Machine-learning estimates, not calculations

Crystal	System	Method	Result
monoclinic HfO2	N interstitial beside Si in place of one O atom	estimated HSE06	binding energy (positive if they attract) (between neutral defects) 3.45 eV
4H-SiC	1NN complex of interstitial F with one N atom in an interstitial position	estimated HSE06	fixed-charge binding energy (q = -2) 0.45 eV